# A fitted model's guesses for real and hypothetical materials (not calculations)

Formula & Method & Remark & Barrier height Φ$_{Bn}$ [eV] \\
\hline
TiOs on AlN(10-10) & ML-r²SCAN with HSE06 band edges & this method failed a lab check & 2.47 \\
TaB contact to Ge (001) & ML-r²SCAN with HSE06 band edges & this method failed a lab check & 0.61 \\
Ni$_{2}$P contact to Si (001), with Zr segregation & ML-r²SCAN with HSE06 band edges & this method failed a lab check & 0.40 \\
PtTe contact to BeTe (110) & ML-r²SCAN with HSE06 band edges & this method failed a lab check & 2.05 \\